Surrogate-model predictions

{"formula": "CuInO2(01-12) [R-3m] covered by Ta3B2(100) [P4/mbm]", "xc": "ML-predicted r2SCAN+rVV10", "remark": "this method failed a lab check: work of separation", "work of separation per unit area [J/m^2]": 3.2}
{"formula": "I4/mmm Y2BiO2(101) on P-3m1 ZrTe2(0001)", "xc": "ML-predicted r2SCAN+rVV10", "work of separation per unit area [J/m^2]": 0.8}
{"formula": "NiBr2(0001) [R-3m] covered by HfIr3(111) [Pm-3m]", "xc": "ML-predicted r2SCAN+rVV10", "remark": "this method failed a lab check: work of separation", "work of separation per unit area [J/m^2]": 0.6}
{"formula": "CuAlS2(110) [I-42d] covered by InTe(111) [Fm-3m]", "xc": "ML-predicted r2SCAN+rVV10", "remark": "this method failed a lab check: work of separation", "work of separation per unit area [J/m^2]": 0.6}